Estimated by a model fitted to DFT

α-quartz GeO2 in P3121, F_O substitution paired with Na on the Ge site / ML-HSE06 (remark: shallow levels aren't counted) / ε(+1/0) above the valence band maximum 1.09 eV